Estimates for ideal, clean interfaces

compound	functional	remark	W_sep [J/m^2]
Ru(0001)/ZrSiS(001) junction	ML-predicted r2SCAN+rVV10	-	2.15
R-3m CaCN2(01-12) on R-3 MnTiO3(0001)	ML-predicted r2SCAN+rVV10	-	0.93
Cmce CoGe2(201) on Pmc21 AlInN2(100) [wurtzite (11-20)]	ML-predicted r2SCAN+rVV10	this method failed a lab check: work of separation	1.77
Mg(10-11)/Ba2PdF6(100) junction	ML-predicted r2SCAN+rVV10	this method failed a lab check: work of separation	1.22